Machine-learning estimates, not calculations

tetragonal CuAu(001) deposited on tetragonal V3B2(100) / estimated r²SCAN+rVV10 / W_sep 4.57 J/m2
hexagonal Ti(0001) deposited on cubic YIr2(110) / estimated r²SCAN+rVV10 / W_sep 5.3 J/m2